Neural-network predictions for materials that may not exist (not first-principles results)

interface between Zr3Co and GaN (0001) by ML-r²SCAN with HSE06 band edges (remark: this method failed a lab check) => electron Schottky barrier 0.66 eV
interface between CrB and ZnSe (001) by ML-r²SCAN with HSE06 band edges (remark: this method failed a lab check) => electron Schottky barrier 1.24 eV